Estimated by a model fitted to DFT

When fergusonite gadolinium niobate (010) grown on orthorhombic silver copper sulfide (001) is calculated with ML-r2SCAN+rVV10, the work of separation is 0.6 J/m².
When Ccce AuSn4(110) on I-42d AgAlTe2(101) is calculated with ML-r2SCAN+rVV10 (remark: this method failed a lab check: work of separation), the work of separation is 0.6 J/m².